Se dissolved in Co (hcp) at 700 K by ML-r²SCAN => Gibbs free energy of grain boundary segregation -0.70 eV